W in Im-3m, dilute Pt solute
functional: ML-DFT-r2SCAN
heat of solution from its element: 0.93 eV

C in P63/mmc, dilute Ru solute
functional: ML-r2SCAN+rVV10
heat of solution from its element: 5.32 eV

fcc rhodium, dilute Ca solute
functional: ML-DFT-r2SCAN
heat of solution from its element: 0.47 eV

bcc molybdenum, dilute Ag solute
functional: ML-DFT-r2SCAN
heat of solution from its element: 1.98 eV

iridium (Ir) in Fm3̄m, dilute Nb solute
functional: ML-DFT-r2SCAN
heat of solution from its element: -2.17 eV

bismuth (Bi) in R3̄m, dilute Ag solute
functional: ML-r2SCAN+rVV10
heat of solution from its element: 1.09 eV

zirconium (Zr) in P6₃/mmc, dilute Mg solute
functional: ML-DFT-r2SCAN
heat of solution from its element: 0.23 eV